Estimated by a model fitted to DFT

P63mc MoN(11-20) on I41/amd Sn(101)
functional: surrogate r²SCAN+rVV10
W_sep: 2.09 J/m²

orthorhombic IrGe(101) on hexagonal CdS(10-10)
functional: surrogate r²SCAN+rVV10
remark: this method failed a lab check: work of separation
W_sep: 1.31 J/m²

C2/c ZrMo2O8(20-1) on R-3m SmSI(0001)
functional: surrogate r²SCAN+rVV10
W_sep: 0.28 J/m²

P6/mmm YB2(10-11) on P2/c InNbO4(11-1)
functional: surrogate r²SCAN+rVV10
remark: this method failed a lab check: work of separation
W_sep: 2.16 J/m²

hexagonal Zr(10-10) on tetragonal TiH2(101)
functional: surrogate r²SCAN+rVV10
W_sep: 2.99 J/m²

I4/m Nb5Se4(100) on I4/mcm Nb5Si3(100)
functional: surrogate r²SCAN+rVV10
W_sep: 1.98 J/m²

orthorhombic Ti3B4(001) on 413 MAX phase AlTi4N3(0001)
functional: surrogate r²SCAN+rVV10
W_sep: 3.54 J/m²

monoclinic ZnV2O6(201) on trigonal Tm2O2S(0001)
functional: surrogate r²SCAN+rVV10
W_sep: 1.09 J/m²